Crystal & Symmetry & Method & Young's modulus E [GPa] \\
\hline
LaRhPt3B & P6/mmm, hexagonal & ML-r2SCAN & 180 \\